ML-r2SCAN predicts that Co5RhPt6 (Immm) has a σ_abs/V for a small spherical nanoparticle in water at λ = 400–700 nm of 11.1 μm²/μm³.
ML-r2SCAN gives Nb4V4SiSb2As3 (I4/mcm) a σ_abs/V for a small spherical nanoparticle in water at λ = 400–700 nm of 13.6 μm²/μm³.
ML-r2SCAN predicts that Hf2TiRh (P4/mmm) has a σ_abs/V for a small spherical nanoparticle in water at λ = 400–700 nm of 17.8 μm²/μm³.
ML-r2SCAN predicts that ScAl4Ga5 (P4/mmm) has a σ_abs/V for a small spherical nanoparticle in water at λ = 400–700 nm of 5.86 μm²/μm³.